# Approximate values from a learned model for real and hypothetical materials (not calculations)

- amorphous C42H58 (2.598 g/cm3): ML-r2SCAN+rVV10 (remark: a learned potential made the glass) Young's modulus 442 GPa
- Ge/ZnxCd1−xSe (x = 0.625) heterostructure grown on InP(110): ML-HSE06 + spin-orbit coupling (remark: this method failed a lab check) valence band step from Zn0.625Cd0.375Se to Ge 1.52 eV
- CuBF5 in #15, (310) surface plane: ML-r2SCAN ionization energy 8.53 eV
- magnesium silicon nitride (MgSiN2) in #26, (010) surface plane: ML-r2SCAN ionization energy 4.20 eV
- MgS(100) on CaCN2(11-20), fit 2: ML-r2SCAN+rVV10 (remark: this method failed a lab check) ideal work of separation 0.63 J/m²
- germania (GeO2) in #180, (10-10) surface plane, from the bulk band edges: ML-r2SCAN ionization energy 9.17 eV
- In0.625Ga0.375As/In0.1875Al0.8125As0.8125Sb0.1875 on AlP0.25Sb0.75(001): ML-HSE06 + spin-orbit coupling (remark: this method failed a lab check) valence band step from In0.1875Al0.8125As0.8125Sb0.1875 to In0.625Ga0.375As 0.15 eV
- amorphous Si36As9S55: ML-r2SCAN+D3 (remark: a learned potential made the glass) estimated band gap Eg excluding band-tail states 2.59 eV
- rubidium barium molybdenum oxide (RbBa2MoO6) in #18: ML-r2SCAN formation energy -2.46 eV atom⁻¹
- strontium holmium bismuth oxide (Sr2HoBiO6) in #14: ML-r2SCAN effective mass of a hole (m*h) 3.9 m_0
- amorphous Si0.67Hf0.22Y0.11O1.367N0.385: ML-r2SCAN+rVV10 (remark: a learned potential made the glass) Young's modulus 110 GPa
- In4Mg2Se3S5 in #156: ML-r2SCAN+rVV10 effective mass of a hole (m*h) 1.90 m_0